Machine-learning estimates, not calculations

formula & symmetry & case & theory & result \\
\hline
α-Al2O3 & R-3c & Be_Al-H_i pair & ML-HSE06 & binding energy (positive if they attract) (Fermi level at mid-gap) 1.23 eV \\
zinc-blende AlAs & F-43m & nearest-neighbour configuration of a single Zn atom replacing Al and an empty Al lattice site & ML-HSE06 & stabilization energy of the pair in Zn_Al(-1) + v_Al(0) → Zn_Al–v_Al(-1) 0.15 eV \\
zinc-blende GaAs & - & single Ge atom replacing Ga paired with the N_As substitutional defect at nearest-neighbour distance & ML-predicted HSE06 & binding energy (positive if they attract) (between neutral defects) 0.06 eV \\
monoclinic ZrO2 & P21/c & Ba at a Zr site next to Sc on the Zr site & ML-estimated HSE06 & binding energy (attraction positive) for Ba_Zr(+1) + Sc_Zr(-1) → Ba_Zr–Sc_Zr(0) 0.92 eV \\
baddeleyite-type HfO2 & - & Se on O's site next to Y on Hf's site & ML-predicted HSE06 & binding energy of the +1 complex 0.75 eV \\
wurtzite GaN & P63mc & C_Ga-Li_i pair & ML-estimated HSE06 & binding energy with the Fermi level at the valence band's top 0.16 eV \\
bixbyite In2O3 & - & interstitial Li next to interstitial O & surrogate HSE06 & binding energy of the neutral pair 0.45 eV \\
diamond cubic Si & Fd-3m & Na_i-Ni_i pair & ML-predicted HSE06 & binding energy (positive if they attract) (between neutral defects) 0.06 eV \\
low quartz (SiO2) & - & nearest-neighbour configuration of one S atom in place of a host O atom and Nb occupying one Si site & ML-predicted HSE06 & neutral-state association energy 0.65 eV \\
3C-SiC & - & Al_Si-Ca_Si pair & ML-estimated HSE06 & binding energy of the neutral pair 0.61 eV \\
rutile GeO2 & - & Ta substituting for Ge as a nearest neighbour of Na at a site normally held by Ge & estimated HSE06 & fixed-charge binding energy for Na_Ge(-2) + Ta_Ge(+1) → Na_Ge–Ta_Ge(-1) 1.3 eV \\
β-Si3N4 & - & Sc replacing a Si atom next to a Zr_Si substitution & ML-estimated HSE06 & binding energy (positive if they attract) (Sc_Si(0) + Zr_Si(0) → Sc_Si–Zr_Si(0)) 0.15 eV \\
wurtzite AlN & P63mc & Ge on Al's site next to interstitial vanadium (V, which isn't a vacancy) & estimated hybrid DFT (HSE06) & E$_b$ for ($\mathrm{Ge_{Al}}$-$\mathrm{vanadium_{i}}$)$^{-1}$ from $\mathrm{Ge_{Al}}^{-1}$ + $\mathrm{vanadium_{i}}^{0}$ (isolated defects minus complex) 1.4 eV \\
wurtzite ZnO & - & nearest-neighbor pair of a vacancy on the Zn site and a Lu atom occupying a Zn site & ML-predicted HSE06 & E_B (neutral) 2.7 eV \\
monoclinic Ga2O3 & - & P_O-W_Ga pair & estimated HSE06 & binding energy (positive if they attract) (Fermi level at the host's own trapped hole's level) -4.03 eV \\
HfZrO4 & Pc & first-neighbour pair formed by Ca occupying one Zr site and a single Al atom replacing Zr, an ordered alloy & estimated HSE06 & binding energy (attraction positive) for Al_Zr(-1) + Ca_Zr(-2) → Al_Zr–Ca_Zr(-3) -0.06 eV \\
diamond-cubic Ge & Fd-3m & H on Ge's site next to interstitial Cu & estimated HSE06 & charge-neutral pair binding energy 1.92 eV \\